Compound  Functional  Result
amorphous Ta98Sc2 oxynitride with 33% N  an ML model of a learned potential  density 6.1 g/cm³
Os(0001)/wurtzite-type ZnO(10−10)  ML-r²SCAN+rVV10 with HSE06 band edges  electron barrier 0.3 eV